Formula & Symmetry & Method & CBM effective mass [m₀] \\
\hline
ordered SnSe₀.₇₅S₀.₂₅ & Pmn2₁, No. 31 & ML-r²SCAN+rVV10 & 0.3 \\
W₂MoSe₆ & P3m1, No. 156 & ML-r²SCAN+rVV10 & 0.7 \\
RbHoBr₄ & C2/c, No. 15 & ML-r²SCAN+rVV10 & 2.1 \\
Na₂TiBrCl₅ & I4mm, No. 107 & ML-r²SCAN+rVV10 & 3 \\
C12H10BrN3Se2S & P-1 & ML-r²SCAN+rVV10 & 5 \\
Sb₂SeS₂ & Pnma, No. 62 & ML-r²SCAN+rVV10 & 0.3 \\
C₇H₆NaF₃N₂O₂ & P-1, No. 2 & ML-r²SCAN+rVV10 & 7 \\
KP₃I₄ & P2₁/c, No. 14 & ML-r²SCAN+rVV10 & 1.4 \\
MgZrSnO₄ & Pnma, No. 62 & ML-r²SCAN+rVV10 & 0.9 \\
Na₃TiP₃O₉N & P1, No. 1 & ML-r²SCAN+U & 23 \\
ZnSc₃AsTe₄ & P1, No. 1 & ML-r²SCAN+rVV10 & 0.5 \\
MgCaO₂ & Pmmn, No. 59 & ML-r2SCAN & 0.5 \\